Approximate values from a learned model (not simulated directly):

With an ML model of the study of adsorption in HSE06+D4 (starting from r²SCAN's structures), we obtain for the (110) surface of ZrTiNb3 (Cmcm) an E_ads(H) from HSE06+D4 of -1.19 eV. Calculations on La₄ScIn₅(001) surface (P4/mmm) with ML-RPBE yield an energy of oxygen adsorption with the revised Perdew–Burke–Ernzerhof (RPBE) functional of -2.37 eV. Calculations on the (11-4) surface of MnPt4 (P2/m) with ML-r2SCAN yield a work function φ of 5.31 eV. With ML-r2SCAN, we obtain for Sr₂ZrReN₅ (Pnma) (remark: without LO-TO splitting) a highest-frequency Γ mode without LO–TO splitting of 967 cm⁻¹. With ML-r²SCAN+rVV10, we obtain for AgMg(110) on B-ended Mo2B(001) (CuAl2 structure) (remark: this method failed a lab check) a separation work of 2.54 J m⁻². With ML-r²SCAN and r²SCAN+rVV10, we obtain for Cs₄K₆UTi₃O₁₄ (P1) a static εr of 8.8. Calculations on C₁₆H₂₂Br₂O₄Cr (P1) with ML-r²SCAN+rVV10 yield a conduction-band effective mass of 18.0 mₑ. Calculations on Ta₉B₁₆N₂₅ (P3) with ML-r²SCAN, quasi-harmonic to first order yield an average linear CTE at 300 K (r2SCAN) of 3.6 ppm/°C.